Estimates for ideal, clean interfaces

ML-predicted r²SCAN+rVV10 gives R-3c tellurium trioxide (01-12) with a Fd-3m ZrMo₂(110) overlayer (remark: this method failed a lab check: work of separation) a work of separation of 8.18 J/m².